amorphous Zn55Zr20Ta15Te10 oxide by ML-r2SCAN with HSE06's shift (remark: a learned potential made the glass; this method failed a lab check) => predicted Tauc bandgap Eg 4.15 eV
Te₄₈Ge₃₂Si₂₀ glass by ML-r2SCAN with HSE06's shift (remark: a learned potential made the glass; this method failed a lab check) => predicted Tauc bandgap Eg 0.64 eV